Formula, Method, Universal anisotropy index A^U
elpasolite K2NaCrF6, ML-r²SCAN+U, 0.3